Values estimated by a neural network (not simulated directly).

We ran ML-RPBE on the (111) V₂Zr surface [Fd-3m] and found that its ΔE_S (RPBE) is -3.51 eV.
We ran ML-r2SCAN, with HSE06's ε∞ on Gd₂O₂Te [I4/mmm] and found that its static k value is 23.8.
We ran ML-r2SCAN with HSE06 band edges on β-Ga₂O₃(010) with a Pt₃Te₄ overlayer (remark: this method failed a lab check) and found that its barrier height ΦBn is 1.33 eV.
We ran ML-r2SCAN on PaFrO₃ [Pm-3m] and found that its ε∞ (r2SCAN) is 4.66.
We ran ML-r2SCAN+rVV10 with HSE06 band edges on a film of phase III KNO₃(11-20) on cubic ScPtSb(110) and found that its ΔEv (KNO₃ relative to ScPtSb) is -4.74 eV.
When monolayer GaS on Rh(110) is calculated with ML-r2SCAN+rVV10 with HSE06 band edges (remark: this method failed a lab check), the barrier height ΦBn is 0.97 eV.
We ran ML-r2SCAN on Sn₂Cu₂Zn₂Mg [R-3m] and found that its ħω_p is 5.96 eV.
When Pt(001) on Mo2B(101) (CuAl2 structure) is calculated with ML-r2SCAN+rVV10 (remark: this method failed a lab check), the ideal work of separation (W_sep) is 5.25 J/m2.
We ran ML-r2SCAN on K dissolved in Co at 600 K and found that its grain boundary segregation free energy is -1.88 eV.
We ran ML-r2SCAN on an amorphous SiO₂/HfO₂ stack with an oxide layer whose cations are 50% boron and 50% molybdenum (remark: a learned potential made the glass; this method failed a lab check; the HfO2 is largely crystalline) and found that its threshold-voltage change (ΔVTH) is -0.224 V.
When the (001) La₄SbPSe₂ surface [P2/m] is calculated with ML-r2SCAN+rVV10, the surface energy per unit area is 1.24 J/m2.
We ran ML-r2SCAN on Ag₁₀Sr₆Ba₄O₁₅ [P-31m] and found that its bulk modulus is 75 GPa.
When amorphous In46Al44Ga6Zn4 oxide is calculated with ML-r2SCAN+rVV10 (remark: a learned potential made the glass), the density ρ is 5.23 g/cm^3.
When a film of β-Lu₂Si₂O₇(010) on cubic Si(100) is calculated with ML-r2SCAN+rVV10 with HSE06 band edges, the ΔEv (Lu₂Si₂O₇ relative to Si) is -4.00 eV.
When TlCoS₂O₈ [P-3] is calculated with ML-r2SCAN+U, the effective mass of electrons is 12.9 m₀.
We ran ML-r2SCAN with HSE06 band edges on antisite Tl on the Ge sublattice in Tl₂GeSe₄ [Pnma] (in the growth regime where the defect forms most readily) (remark: further charges may be stable) and found that its formation energy for EF in the middle of the band gap is 1.11 eV.